Surrogate-model predictions

Formula & Symmetry & System & Functional & Result \\
\hline
rutile (TiO2) & - & complex of a Be atom occupying a Ti site and substitutional Ga on the Ti sublattice & ML-predicted HSE06 & binding energy (positive if they attract) (Be_Ti(0) + Ga_Ti(-1) → Be_Ti–Ga_Ti(-1)) 0.38 eV \\
alpha-quartz SiO2 & P3221 & complex of As substituting for Si and one Cr atom in an interstitial position at nearest-neighbour separation & ML-HSE06 & binding energy (positive if they attract) (As_Si(+1) + Cr_i(+1) → As_Si–Cr_i(+2)) -0.67 eV \\
cubic CdTe & - & substitutional Y on the Cd sublattice next to interstitial Li & ML-estimated HSE06 & binding energy for Y_Cd(+1) + Li_i(+1) → Y_Cd–Li_i(+2) -0.29 eV \\
CuAu-I ordered InGaAs2 & P-4m2 & Fe at a Ga site paired with In at an As site, an ordered alloy & ML-predicted HSE06 & charge-conserving binding energy for Fe_Ga(0) + In_As(0) → Fe_Ga–In_As(0) 0.93 eV \\
diamond cubic Si & Fd-3m & interstitial Co next to interstitial vanadium (V, which isn't a vacancy) & estimated HSE06 & binding energy (positive = bound) for Co$_\text{i}^{+1}$ + vanadium$_\text{i}^{+1}$ → (Co$_\text{i}$-vanadium$_\text{i}$)$^{+2}$ 0.06 eV \\
monoclinic ZrO2 & - & P_O-Sc_Zr complex & ML-HSE06 & energy gain upon P_O(+2) + Sc_Zr(-1) → P_O–Sc_Zr(+1) 0.86 eV \\
C & Fd-3m & nearest-neighbor pair of substitutional Ti on the C sublattice and Be in place of one C atom & ML-HSE06 & energy released by the reaction Be_C(-1) + Ti_C(0) → Be_C–Ti_C(-1) 2.01 eV \\
alpha-Al2O3 & R-3c & arsenic on the aluminum site paired with carbon replacing an aluminum atom & ML-predicted HSE06 & association energy for As_Al(0) + C_Al(0) → As_Al–C_Al(0) 1.73 eV \\